These calculated values have been blurred a little, so none is exact

Q: What does approximate DFT-HSE06 give for a nearest-neighbor Zn_Ga–H_i pair in monoclinic Ga2O3?
A: The transition level ε(+1/0) measured from the VBM is 0.93 eV.

Task: estimate the approximate DFT-HSE06 result for a nearest-neighbor Zr_In–V_In pair in bixbyite In2O3 (space group Ia-3).
Answer: binding energy E_b (Fermi level at the conduction band minimum, positive means attraction) 1.68 eV